Rough figures, taken from calculations and perturbed at random.

This section concerns P31c Ge3N4(10-10) deposited on R3m MoS2(0001), whose valence offset (film less substrate) in approximate r2SCAN+rVV10 with HSE06 band edges is 0.4 eV.
Density functional theory with approximate r2SCAN+rVV10 with HSE06 band edges puts the valence offset (film less substrate) for P-4m2 CdZnTe2(100) [zincblende (110)] deposited on P-4m2 AlInP2(112) [zincblende (110)] at about 0.8 eV.
Evaluating the valence offset (film less substrate) for P6_3mc CdS(11-20) deposited on P2_12_12_1 Ag2SiO3(001) with approximate r2SCAN+rVV10 with HSE06 band edges gives 0.3 eV.
Here the valence offset (film less substrate) for P-1 Te3SeO8(001) deposited on P-4m2 AlInAs2(100) [zincblende (110)] is given by approximate r2SCAN+rVV10 with HSE06 band edges as -2.39 eV.
What does approximate r2SCAN+rVV10 with HSE06 band edges give for the valence offset (film less substrate) of R-3m YOF(0001) on Fm-3m PbS(111)? about -3.8 eV.
Property: valence offset (film less substrate); system: P63/mmc LiNbO2(0001) on I-42m Zr3GeO8(101); approximate r2SCAN+rVV10 with HSE06 band edges value: 3.7 eV.
